## Sn<sub>3</sub>BaO<sub>4</sub> (space group #190), Sb interstitial (Sb<sub>i</sub>)
ML-r2SCAN, against HSE06's band edges results
deepest defect transition level, from the nearer of the VBM and CBM: 1.18 eV